{"compound": "YSbO₄", "space_group": "I4₁/amd", "method": "ML-DFT (r2SCAN)", "static k value": 10.6}
{"compound": "Mn₂VO₃(PO₄)", "space_group": "Cm", "method": "ML-r2SCAN+U and HSE06", "static k value": 11.0}
{"compound": "Rb₂Tl₄O₇", "space_group": "C2/c", "method": "ML-r2SCANh", "static k value": 15.0}
{"compound": "Ba₄SiTe₂", "space_group": "I4̄2d", "method": "ML-r2SCAN and r2SCAN+rVV10", "static k value": 19.5}